These calculated values have been blurred a little, so none is exact

| Formula | Space group | System | Theory | Result |
|---|---|---|---|---|
| Si3N4 | P63/m | O migration by the interstitial mechanism, β-phase, charge 0 | approximate HSE | barrier to migration in the [0 0 1] direction 1.14 eV |
| Al2O3 | R-3c | Ge migration by the vacancy mechanism, corundum, on Al's site, paired with a vacancy of Al, charge -2 | approximate HSE | E_mig within the (0 0 1) plane 2.18 eV |
| tetragonal strontium titanium trioxide | - | As interstitial migration, q=+5 | approximate HSE | ΔEm for 3D migration 1.93 eV |
| ordered ferroelectric hafnium zirconate | - | Ga interstitial migration, q=+1 | approximate r²SCAN | barrier to migration in the [1 0 0] direction 0.72 eV |